# Surrogate-model predictions

We ran ML-HSE06 on Ca2GdSbO6 (Fm-3m) and found that its predicted band-gap energy is 5.07 eV.
When Tl2Pb3(CO3)3F2 (P63/mmc) is calculated with ML-HSE06, the predicted band-gap energy is 4.47 eV.
We ran ML-HSE06 on LiIn3Sb2Se2 (P-4m2) and found that its predicted band-gap energy is 0.65 eV.
We ran ML-HSE06 on TlY2BiO7 (Imm2) and found that its predicted band-gap energy is 1.97 eV.
We ran ML-HSE06 on triclinic C12H16ClN3O2S (P-1) and found that its predicted band-gap energy is 3.97 eV.
When cubic GeCe2Si2S8 (I4132) is calculated with ML-HSE06, the predicted band-gap energy is 2.90 eV.
We ran ML-GW (G0W0 from r2SCAN) on C27H33N3O5 (P1) and found that its predicted band-gap energy is 5.51 eV.
We ran ML-HSE06 on Li4AtCl3 (Cmmm) and found that its predicted band-gap energy is 4.82 eV.
When rhombohedral ScSbTe3 (R3m) is calculated with ML-HSE06, the predicted band-gap energy is 1.02 eV.
We ran ML-G0W0 with spin-orbit coupling on trigonal Ba3Ga3NbGe2O14 (P321) and found that its predicted band-gap energy is 5.76 eV.
When tetragonal Cu9Sn2O2 (I-4m2) is calculated with ML-HSE06, the predicted band-gap energy is 0.00 eV.
We ran ML-HSE06 on tetragonal Ce2CrIrAs2O2 (P-4m2) and found that its predicted band-gap energy is 0.00 eV.
When YNi2GeSi (I4mm) is calculated with ML-HSE06, the predicted band-gap energy is 0.00 eV.
We ran ML-HSE06 on ZrSn2O6 (P1) and found that its predicted band-gap energy is 3.85 eV.
We ran ML-HSE06 on LiScF4 (I41/a) and found that its predicted band-gap energy is 9.07 eV.
We ran ML-HSEsol on rhombohedral Mn2SbCl (R-3m) and found that its predicted band-gap energy is 0.43 eV.
When Gd2MoP6Ir3O20 (P4/m) is calculated with ML-HSE06, the predicted band-gap energy is 2.30 eV.
We ran ML-HSE06 on monoclinic C6O2Se2S2Cl2 (P21/c) and found that its predicted band-gap energy is 1.45 eV.
When tetragonal Sr4MnAgSb3 (P-421c) is calculated with ML-DD-r2SCANH with spin-orbit coupling, the predicted band-gap energy is 0.99 eV.
We ran ML-HSE06 on triclinic Sr2Ti2HgF14 (P1) and found that its predicted band-gap energy is 5.56 eV.
When monoclinic La6Ge2Te3Se (C2/m) is calculated with ML-HSE06, the predicted band-gap energy is 0.00 eV.
We ran ML-HSE06 on triclinic GaHf2O4 (P1) and found that its predicted band-gap energy is 0.19 eV.
When triclinic CoTi5S10 (P-1) is calculated with ML-HSE06, the predicted band-gap energy is 0.00 eV.
We ran ML-HSE06 on YbZnCl5 (P-1) and found that its predicted band-gap energy is 3.05 eV.